Machine-learning estimates, not calculations

surrogate r2SCAN+rVV10 run on R-3c Fe2O3(10-11) on R-3c Ga2O3(10-11) finished: work of separation = 2.7 J/m²
surrogate r2SCAN+rVV10 run on Fm-3m Na2Se(111) on P63mc AlN(0001)B finished: work of separation = 1.3 J/m²